crystal, symmetry, method, n(589 nm)
Ti2WO7, #31, ML-r2SCAN+rVV10 shifted to the HSE06 gap, 2.4